## trigonal CdMnTeO₆ (P-31c, #163)
ML-r2SCAN+U results
predicted band gap Eg: 2.60 eV

## tetragonal Mg₃WN₄ (I4/mmm, #139)
ML-DFT-r2SCAN results
predicted band gap Eg: 0.04 eV